β-Al₀.₅In₀.₂₅Ga₁.₂₅O₃/β-Ga₀.₅Al₁.₅O₃, coherently strained to (010)-oriented β-Ga₂O₃ was studied in an ML model of a dielectric-dependent hybrid with spin–orbit coupling (remark: this method failed a lab check), where its VBO (first layer − the second layer) equals 0.23 eV. Within ML-r²SCAN, Ni₂Ge₅N₈ (space group Pmn2₁, #31) is found to have an estimated electronic band gap of 0.72 eV. Within ML-r2SCAN+rVV10, the Pt₃Sn(111)/Al-terminated 211 MAX-structured Ti₂AlC(0001) interface (remark: this method failed a lab check) is found to have an interfacial work of separation of 3.63 J m-2. Within ML-r2SCAN with HSE06 band edges, a ZrGa/3C-SiC(110) Schottky junction (remark: this method failed a lab check) is found to have an E_c − E_F at the interface of 0.59 eV. Within an ML model of a dielectric-dependent hybrid with spin–orbit coupling, β-Ga₁.₇₅Al₀.₂₅O₃/β-Ga₂O₃, coherently strained to (2̄01)-oriented β-Al₁.₅Ga₀.₅O₃ (remark: this method failed a lab check) is found to have a CBO (second layer − the first layer) of -0.20 eV. Within ML-r²SCAN, PaTa3Cd8O18 (space group P1) is found to have an isotropic average of the lattice thermal conductivity tensor at room temperature without isotopic disorder (phonon Boltzmann equation, r2SCAN meta-GGA) of 1.72 W/(m·K). KRb5LaInF12 (space group C2/m) (at 300 K) was studied in ML-r²SCAN, where its phonon thermal conductivity of the isotopically pure crystal equals 0.79 W/(m·K). N on O's site in ZnP2O6 (space group C2/c) (in the growth that favours it most) was studied in ML-r2SCAN with HSE06 band edges (remark: further charges may be stable), where its formation energy (E_F = E_g/2) equals 1.11 eV. Within ML-r2SCAN+rVV10, cubic BaSnO₃(110) deposited on rhombohedral MgPdF₆(011̄2) (remark: this method failed a lab check) is found to have an interfacial work of separation of 1.15 J m-2. Within ML-r²SCAN, non-crystalline Fe-B-Ti (25 at.% B and 5 at.% Ti, balance Fe) (remark: a learned potential made the glass) is found to have a ΔE_f of -0.03 eV atom⁻¹. Within ML-r2SCAN+rVV10, (Al2O3)0.379(SiO2)0.552(HfO2)0.069 glass (remark: a learned potential made the glass) is found to have a ΔE_f of -3.11 eV atom⁻¹. Within ML-r²SCAN, KLi₃Ca₄Be₂Sn₄Se₁₂ (space group P6₃mc, #186) is found to have an electronic part of the relative permittivity at the r²SCAN level of 7.49.